Rough figures, taken from calculations and perturbed at random.

For migration of the Zn interstitial in AlN (neutral charge state), the upper bound to the energy barrier for migration in three dimensions at the approximate r2SCAN level of theory is 1.92 eV.
The value we adopt for the approximate r2SCAN upper-bound estimate of the (0 1 0) in-plane migration energy barrier of Co migration by the interstitial mechanism in HfO2 (Pca21, polar orthorhombic, charge +3) (remark: At the highest saddle the closed shell isn't the lowest electronic state; If the spin changes on the way, to 4 unpaired electrons, the barrier in r2SCAN could be as low as 2.86 eV; If the spin changes on the way, to 4 unpaired electrons, the barrier in HSE06 could be as low as 2.84 eV; If the spin changes on the way, to 2 unpaired electrons, the barrier in r2SCAN in the smaller cell could be as low as 3.11 eV) is about 4.16 eV.
With approximate r2SCAN, the upper-bound estimate of the (0 1 0) in-plane migration energy barrier for H migration by the interstitial mechanism in HfZrO4 (Pc, ordered ferroelectric, charge -1) is 2.15 eV.
As for migration of the W interstitial in zircon-type HfSiO₄ (2+ charge state, unpaired electrons: 2), the upper bound to the energy barrier for migration in three dimensions with approximate r2SCAN comes out at about 3.12 eV.
In this work, the upper-bound estimate of the (0 0 1) in-plane migration energy barrier for migration of the B interstitial in orthorhombic NiSi at the approximate r2SCAN level is about 0.8 eV.
In the case of Ni-vacancy-assisted migration of Ni-site Cu in orthorhombic NiSi, the upper bound to the energy barrier for migration in three dimensions from approximate r2SCAN is 2.55 eV.
Here the upper-bound estimate of the (2 0 1̄) in-plane migration energy barrier for migration of the N interstitial in θ-Al₂O₃ (1- charge state) is given by approximate r2SCAN as 2.13 eV.
System: migration of the K interstitial in monoclinic ZrO₂ (1+ charge state); functional: approximate r2SCAN; upper bound to the energy barrier for migration in three dimensions: 2.28 eV.
Based on approximate r2SCAN, the upper bound to the energy barrier for migration in three dimensions for migration of the Hf interstitial in α-quartz GeO₂ (4+ charge state) is estimated at about 1.3 eV.
According to approximate r2SCAN, the upper bound to the energy barrier for migration in three dimensions for O migration by the vacancy mechanism in AlN (P63mc, wurtzite, on N's site, paired with a vacancy of N, charge +2) (remark: The guest and the vacancy have formal charges of one sign, so they may repel, and be kept together only by the definition) equals 5.21 eV.
Result for migration of the C interstitial in polar orthorhombic HfO₂ (4+ charge state), approximate r2SCAN level, upper bound to the energy barrier for migration in three dimensions: about 2.2 eV.
For migration of the H interstitial in β-Si₃N₄ (1+ charge state), we find the approximate r2SCAN upper bound to the energy barrier for migration in three dimensions to be 2.16 eV.
With exchange and correlation described by approximate r2SCAN, the upper bound to the energy barrier for migration in three dimensions for migration of the Ca interstitial in α-quartz GeO₂ (2+ charge state) is 2.27 eV.
